Estimated by a model fitted to DFT

With estimated r2SCAN meta-GGA, we obtain for Fe migration by the interstitial mechanism in YF3 [Pnma] (orthorhombic, charge +1) a migration barrier of 1.08 eV. Calculations on the nitrogen-phosphorus pair (N_i–P_S) in 2H-molybdenum disulfide [P63/mmc] with surrogate HSE06 hybrid DFT yield an Eb (p-type limit, EF = Ev, isolated defects minus complex) of 1.36 eV. With ML-estimated HSE06 hybrid DFT, we obtain for the strontium-chlorine pair (SrB–ClAs) in zinc-blende boron arsenide (remark: shallow levels aren't counted) a (2+/+) charge transition level above the VBM of 0.05 eV. Calculations on the chromium-chromium pair (Cr_i–Cr_i) in c-boron nitride with surrogate HSE06 hybrid DFT (remark: shallow levels aren't counted) yield a (4+/3+) charge transition level above the VBM of 1.08 eV. With ML-HSE06 hybrid DFT, we obtain for Li on C's site next to Sn on C's site in C [Fd-3m] (remark: shallow levels aren't counted) a (0/-) charge transition level above the VBM of 1.7 eV. With estimated HSE06 hybrid DFT, we obtain for the nitrogen-silicon pair (N_i–Si_Ge) in diamond-cubic germanium an Eb (neutral pair from neutral constituents, isolated defects minus complex) of 0.49 eV. With estimated HSE06 hybrid DFT, we obtain for V_Se-mediated As_Se diffusion in zinc-blende ZnSe [F-43m] (singly negative) a migration barrier of 2.38 eV. Calculations on the carbon-silicon pair (C_i–Si_Zn) in zinc-blende ZnTe with surrogate HSE06 hybrid DFT (remark: shallow levels aren't counted) yield a (0/2-) charge transition level above the VBM of 1.9 eV. With surrogate r2SCAN meta-GGA, we obtain for V_O-mediated Cl_O diffusion in garnet YAG [Ia-3d] (singly positive) a migration barrier of 3.62 eV. With surrogate HSE06 hybrid DFT, we obtain for V_O-mediated F_O diffusion in bixbyite scandium oxide [Ia-3] (singly positive) a migration barrier of 2.3 eV. Calculations on the gallium-cadmium pair (GaAl–CdAl) in θ-alumina with ML-HSE06 hybrid DFT (remark: shallow levels aren't counted) yield a (0/-) charge transition level above the VBM of 0.99 eV. With ML-HSE06 hybrid DFT, we obtain for S on Ge's site next to interstitial K in zinc-blende SiGe [F-43m] (an ordered alloy) an Eb (S_Ge^• + K_i^• ⇌ (S_Ge-K_i)^••, isolated defects minus complex) of -0.03 eV. Calculations on F on O's site next to interstitial Ni in monoclinic HfO2 [P21/c] with ML-predicted HSE06 hybrid DFT (remark: shallow levels aren't counted) yield a (-/3-) charge transition level below the CBM of 0.06 eV. Calculations on the zinc-molybdenum pair (ZnZr–MoZr) in baddeleyite (zirconia) with ML-estimated HSE06 hybrid DFT yield an Eb (neutral pair from neutral constituents, isolated defects minus complex) of 4.72 eV. With ML-predicted HSE06 hybrid DFT, we obtain for the nitrogen-oxygen pair (N_i–O_F) in calcium fluoride (CaF2) [Fm-3m] (remark: shallow levels aren't counted) a (3+/2+) charge transition level above the VBM of 0.99 eV. Calculations on the beryllium-vacancy pair (Be_i–V_P) in zinc-blende gallium phosphide with ML-predicted HSE06 hybrid DFT yield an Eb (V_P′ + Be_i^× ⇌ (V_P-Be_i)′, isolated defects minus complex) of 2.04 eV.